Estimated by a model fitted to DFT

Task: estimate the ML-predicted HSE06 result for an interstitial Ni atom next to the Se_As substitutional defect in zinc-blende GaAs.
Answer: complex binding energy, Se_As(+1) + Ni_i(0) → Se_As–Ni_i(+1) 0.04 eV

Task: estimate the ML-predicted HSE06 result for a complex of Pd on the Ge site and substitutional Sn on the Ge sublattice in germanium.
Answer: binding energy for E_F pinned at the valence band's top 0.16 eV

Q: What does ML-estimated HSE06 give for a nearest-neighbor pair of Al in place of one Zn atom and Al replacing a Zn atom in ZnTe [F-43m]?
A: The complex binding energy with E_F at the conduction band's bottom is -0.25 eV.

Q: What does ML-HSE06 give for substitutional N on the C sublattice paired with Sn in place of one Si atom in 4H-SiC?
A: The equilibrium binding energy at the valence band's top is 0.15 eV.

Task: estimate the ML-HSE06 result for the Ga_Si-Sn_Si complex in SiGe, ordered as zinc blende (the real alloy is random).
Answer: binding energy (positive if they attract) (Fermi level at the valence band's top) -0.02 eV

Q: What does ML-predicted HSE06 give for a nearest-neighbor pair of a Be atom at an interstitial site and C replacing an O atom in hexagonal La2O3?
A: The pair binding energy (C_O(+4) + Be_i(+2) → C_O–Be_i(+6)) is -0.76 eV.

Task: estimate the ML-predicted HSE06 result for As on the Ga sublattice and Mg at a site normally held by Ga on neighbouring sites in β-Ga2O3 [C2/m].
Answer: equilibrium binding energy at the conduction band's bottom 0.1 eV

Q: What does estimated HSE06 give for a Si_Zr substitution next to a Na atom at an interstitial site in monoclinic ZrO2?
A: The binding energy (attraction positive) for Si_Zr(-2) + Na_i(+1) → Si_Zr–Na_i(-1) is 1.17 eV.

Q: What does ML-predicted HSE06 give for N substituting for O and one Cd atom in place of a host Zn atom on neighbouring sites in wurtzite ZnO [P63mc]?
A: The binding energy (positive if they attract) (Fermi level at mid-gap) is 0.23 eV.

Task: estimate the estimated HSE06 result for a single Sn atom replacing Ga directly beside one Y atom in place of a host Ga atom in wurtzite GaN.
Answer: energy gain upon Sn_Ga(+1) + Y_Ga(0) → Sn_Ga–Y_Ga(+1) -0.03 eV

Task: estimate the surrogate HSE06 result for a complex of the Co_i defect and substitutional W on the Hf site at nearest-neighbour separation in monoclinic HfO2.
Answer: binding energy (attraction positive) for W_Hf(0) + Co_i(+1) → W_Hf–Co_i(+1) 0.35 eV

Task: estimate the ML-HSE06 result for a Cu interstitial paired with a Mn interstitial in diamond (C).
Answer: defect-pair binding energy for Cu_i(0) + Mn_i(0) → Cu_i–Mn_i(0) 2.97 eV